Neural-network predictions (not calculations):

MgZr$_2$(AsO$_4$)$_2$(OH)$_2$·8H$_2$O [P$\bar{1}$, no. 2] / ML-DFT (r2SCAN) / electron effective mass m* 4.7 m_e
Mg$_2$In$_4$GaBiO$_{12}$ [P2$_1$/m, no. 11] / ML-DFT (r2SCAN) / electron effective mass m* 0.29 m_e
PbSi$_3$O$_8$ [F$\bar{4}$3m, no. 216] / ML-DFT (r2SCAN) / electron effective mass m* 0.71 m_e
RbCl$_5$ [Cm, no. 8] / ML-r2SCAN+rVV10 / electron effective mass m* 1.48 m_e
Cs$_2$KMnF$_6$ [I4/mmm, no. 139] / ML-r2SCAN+U / electron effective mass m* 6.6 m_e
GaO(OH) (gallium oxyhydroxide) [Pmn2$_1$, no. 31] / ML-r2SCAN+U / electron effective mass m* 0.32 m_e
TaON (tantalum oxynitride) [Cc, no. 9] / ML-DFT (r2SCAN) / electron effective mass m* 0.92 m_e
AlBaON [C2/c, no. 15] / ML-DFT (r2SCAN) / electron effective mass m* 0.74 m_e
Li$_2$Sb$_5$O$_3$(SCN)$_2$F$_9$ [P$\bar{1}$, no. 2] / ML-r2SCAN+rVV10 / electron effective mass m* 2.8 m_e
Li$_9$V$_4$Co$_2$P$_6$O$_{29}$ [C2/c, no. 15] / ML-DFT (r2SCAN) / electron effective mass m* 26.5 m_e
MgZnBeO3 [P6322] / ML-DFT (r2SCAN) / electron effective mass m* 0.40 m_e
Ga2Ge2O7 [P4122] / ML-DFT (r2SCAN) / electron effective mass m* 0.29 m_e
Ca$_2$MnSO$_6$ [P2$_1$/c, no. 14] / ML-r2SCAN+U / electron effective mass m* 0.88 m_e
ordered Al$_{1.5}$Ga$_{1.5}$BiO$_6$ [P$\bar{1}$, no. 2] / ML-r2SCAN+rVV10 / electron effective mass m* 0.99 m_e
HfCu$_5$AuS$_5$ [P1, no. 1] / ML-DFT (r2SCAN) / electron effective mass m* 0.54 m_e
Fe2SBr2 [P21/m] / ML-r2SCAN+rVV10 / electron effective mass m* 7.3 m_e
Cs$_4$Cd$_5$PdS$_8$ [C2/c, no. 15] / ML-r2SCAN+rVV10 / electron effective mass m* 6.2 m_e
Y3Ta5Al2Ge5O25 [P21/c] / ML-DFT (r2SCAN) / electron effective mass m* 2.26 m_e
Rb$_2$KRhF$_6$ [Fm$\bar{3}$m, no. 225] / ML-DFT (r2SCAN) / electron effective mass m* 2.74 m_e
Sr8Hg3N4Cl16 [P21] / ML-r2SCAN+rVV10 / electron effective mass m* 6.6 m_e
SrBiO$_2$Cl [Cmcm, no. 63] / ML-DFT (r2SCAN) / electron effective mass m* 0.79 m_e
Ca$_2$CoZrO$_6$ [P2$_1$/c, no. 14] / ML-r2SCAN+U / electron effective mass m* 1.87 m_e
GdYH$_2$O$_2$ [Pmc2$_1$, no. 26] / ML-r2SCAN+rVV10 / electron effective mass m* 1.66 m_e
Zn(CaO)2(PO4)2 [Fdd2] / ML-r2SCAN+U / electron effective mass m* 6.0 m_e
NpB$_2$SbTe$_4$Se$_2$ [P$\bar{1}$, no. 2] / ML-r2SCAN+rVV10 / electron effective mass m* 1.73 m_e
Zn(IO$_4$)$_2$ [Pa$\bar{3}$, no. 205], carriers: electrons / ML-HSE06 with spin-orbit coupling where it matters, over all directions / electron effective mass m* 0.43 m_e
NaTlCaBr$_6$ [P$\bar{1}$, no. 2] / ML-r2SCAN+rVV10 / electron effective mass m* 0.83 m_e
BiNi2AlO6 [F-43m] / ML-r2SCAN+U / electron effective mass m* 0.33 m_e
BaTiO(TeO$_3$)$_2$ [P$\bar{1}$, no. 2] / ML-r2SCAN+rVV10 / electron effective mass m* 3.1 m_e
Ti$_2$ZrS$_6$ [C2/m, no. 12] / ML-r2SCAN+rVV10 / electron effective mass m* 0.74 m_e
CuAgAl$_2$S$_4$ [I$\bar{4}$2m, no. 121] / ML-DFT (r2SCAN) / electron effective mass m* 0.271 m_e
LiAgNpBr$_6$ [P$\bar{3}$1c, no. 163] / ML-r2SCAN+U+rVV10 / electron effective mass m* 23.5 m_e